YV3SbAsO14 [P21/m] by ML-r2SCAN meta-GGA -> optical dielectric constant 3.94